Estimated by a model fitted to DFT

Q: What does ML-HSE06 give for In on Hf's site next to Mo on Hf's site in monoclinic HfO2 (space group P21/c) (remark: shallow levels aren't counted)?
A: The (-/0) acceptor level below the conduction band is 2.19 eV.

Task: estimate the ML-HSE06 result for the V_C–Feᵢ pair in 4H-SiC (remark: shallow levels aren't counted).
Answer: (0/+) donor level above the valence band 1.73 eV

Q: What does ML-estimated HSE06 give for Al on Ga's site next to Hf on Ga's site in wurtzite GaN (space group P63mc)?
A: The E_bind (neutral pair from neutral constituents, isolated defects minus complex) is 0.02 eV.

Task: estimate the ML-HSE06 result for the Coᵢ–Oᵢ pair in monoclinic ZrO₂ (remark: shallow levels aren't counted).
Answer: (-/0) acceptor level above the valence band 3.22 eV

Q: What does ML-predicted HSE06 give for the Te_O–Kᵢ pair in α-quartz SiO₂?
A: The E_bind ((Te_O–Kᵢ)• from Te_O× + Kᵢ•, isolated defects minus complex) is 0.36 eV.

Task: estimate the surrogate HSE06 result for the Ge_Al–Niᵢ pair in wurtzite AlN (space group P6₃mc).
Answer: E_bind (E_F at the VBM, isolated defects minus complex) -1.43 eV

Q: What does ML-predicted HSE06 give for the Fe_Al–Mg_Al pair in alpha-Al₂O₃ (space group R3̄c) (remark: shallow levels aren't counted)?
A: The (3-/2-) triple acceptor level above the valence band is 7.99 eV.

Task: estimate the surrogate HSE06 result for vacancy-assisted diffusion of substitutional Cu on Be sites in wurtzite BeO (space group P6₃mc) (-2 charge state).
Answer: migration barrier 1.83 eV

Q: What does ML-predicted HSE06 give for the O_As–Ti_Ga pair in zincblende GaAs (remark: shallow levels aren't counted)?
A: The (-/0) acceptor level above the valence band is 1.1 eV.

Task: estimate the estimated HSE06 result for the Mg_Hf–Naᵢ pair in HfZrO₄ (space group Pc) (ordered alloy structure).
Answer: E_bind ((Mg_Hf–Naᵢ)′ from Mg_Hf′′ + Naᵢ•, isolated defects minus complex) 0.97 eV

Task: estimate the ML-HSE06 result for the Be_Ge–Hf_Ge pair in rutile GeO₂ (remark: shallow levels aren't counted).
Answer: (2-/-) double acceptor level above the valence band 1.38 eV

Q: What does ML-HSE06 give for the Ta_Ga–W_Ga pair in monoclinic Ga₂O₃?
A: The E_bind ((Ta_Ga–W_Ga)•• from Ta_Ga• + W_Ga•, isolated defects minus complex) is -0.1 eV.

Task: estimate the surrogate r²SCAN result for vacancy-assisted diffusion of substitutional Ni on Si sites in diamond-cubic Si (space group Fd3̄m) (+1 charge state).
Answer: migration barrier 1.18 eV